Estimates, from a fitted model

For each compound: ML-estimated stiffness coefficient C12 [GPa]; ML-estimated volume per atom [Å³/atom]; ML-estimated thermal conductivity k [W/(m K)]
FeBi2O4: 48.9 15.49 1.93
CoCl3: 11.9 21.5 1.89
Er3FeAg3Se7: 44.0 23.1 0.73
Rb0.06Li0.94F: 35.6 9.21 5.4
Cd0.97Pb0.03S: 51 25.0 6.8
Cu0.6Pd0.4 (space group Fm-3m): 144 13.02 184
TaVMo: 175 15.86 47.7
Cd0.9Sn0.1: 41.3 22.1 43.2
NaBaBr3: 13.4 32.3 0.62
Cs6RbCd2Br11: 7.7 40.0 0.379